Estimates, from a fitted model

ML-estimated band gap [electron volts]:
S₀.₉₆Te₀.₀₄: 2.45
CuCl₁.₈₄Br₀.₁₆: 2.15
SbRuS: 0.95
barium tantalum sulfide Ba₃Ta₂S₉: 1.97
NaTb₃GeS₇ (P6₃, no. 173): 2.70
calcium barium hydride Ca₀.₈₅Ba₀.₁₅H₂: 3.77
nickel magnesium sulfide Ni₀.₄₄Mg₀.₅₆S: 0.88
copper aluminum selenide Cu₀.₉₃Al₀.₉Se₂.₀₇: 2.59
lutetium vanadium bismuth oxide LuV₂BiO₈: 2.59
Na₀.₀₃Sr₁.₉₇Al₀.₀₁Zn₀.₀₁SiO₄: 6.58
gallium indium selenide Ga₀.₅₈In₁.₄₂Se₃: 2.01
CsHf0.15W1.85O6 (Fd-3m): 3.16
Ba₅In₄Te₄Se₇: 1.84
sodium niobium sulfide Na₂Nb₄S₁₁: 1.17
RbPbI2.1Br0.9: 2.06
K2Sc3Ag3S7: 2.07
S₀.₈O₀.₂: 2.68
CoCu₄Ge₂O₇ (C2, no. 5): 2.34
Cl₉In₂K₃: 4.51
Ho₂HfS₄.₇₅Se₀.₂₅: 1.64
cesium rubidium hafnium chloride Cs₀.₄Rb₁.₆HfCl₆: 5.28
Ge₀.₅₃OPb₀.₄₇: 1.99
hafnium sodium telluride HfNa₂Te₃: 1.34
FeCO₂: 2.67